Formula, Space group, Case, Functional, "Predicted E_g,surf [eV]"
ordered Cd0.5Zn0.5Te (102) surface, I-42d, -, ML-r2SCAN+rVV10, 1.5
LaGaO3, Pm-3m, (210) surface, ML-r2SCAN+U, 3.2
Ga2Ti2O7 (010) surface, Cmc2_1, -, ML-r²SCAN, 3.3
Y2PbMnO6, P21/c, (111) surface, ML-r2SCAN+U, 1.1
SrSb2O6 (10-10) surface, P-31m, -, ML-r²SCAN, 2.9
tetragonal Zn2TiO4 (210) surface, -, -, ML-r²SCAN, 2.5
ScCoO3 (10-14) surface, R-3c, -, ML-r²SCAN, 0.9
Ag2TaO2(PO4), C2/m, (201) surface plane, ML-r²SCAN, 2.3
KLuS2 (0001) surface, R-3m, -, ML-r2SCAN+rVV10, 1.7
SnS2 (100) surface, I-42d, -, ML-r2SCAN+rVV10, 1.8
chalcopyrite MgSiSb2 (101) surface, -, -, ML-r2SCAN+rVV10, 0.6
Na3BiS4 (001) surface, P-42_1c, -, ML-r²SCAN, 1.4
K2PbV2O8 (010) surface, Cmc2_1, -, ML-r²SCAN, 2.2
CuAlF5 (110) surface, Immm, -, ML-r²SCAN, 1.2
Sr3MgP4O14, R3m, (11-20) surface, ML-r²SCAN, 4.4
ZnP, Pbca, (001) surface, ML-r²SCAN, 0.8
ScGa3O6 (121) surface, Ibam, -, ML-r²SCAN, 2.9
LiSr2InGe2 (100) surface, Pnma, -, ML-r²SCAN, 0.1
ThVO4F (10-1) surface, C2/m, -, ML-r²SCAN, 3.2
MgHg2ZnSe4 (001) surface, I-42m, -, ML-r2SCAN+rVV10, 0.7
LaMnCuBiO6 (01-12) surface, R-3, -, ML-r2SCAN+U, 0.6
Ca2SbAcO6 (130) surface, Cmc2_1, -, ML-r²SCAN, 2.9
C8H12N2O8Zn (100) surface, P2_1/c, -, ML-r2SCAN+rVV10, 3.1
K2NaLaO3 (001) surface, P2_1/c, -, ML-r²SCAN, 2.0
Ba2Pt(OH)8 (100) surface, P2_1/c, -, ML-r²SCAN, 3.1
Sc3RhO6 (10-11) surface, R-3, -, ML-r²SCAN, 0.5
SrBa(CO3)2, R-3, (0001) surface, ML-r2SCAN+U, 4.3
LiMg2C3H (010) surface, Cmcm, -, ML-r²SCAN, 1.4
Cu2GaVSe4, I-42m, (102) surface, ML-r²SCAN, 0.2
VSe (100) surface, Cmcm, -, ML-r²SCAN, 0.8
Ag2BeGeS4 (110) surface, I-4, -, ML-r²SCAN, 1.9
Cu2SnGeO4, Pmn21, (120) surface, ML-r²SCAN, 1.1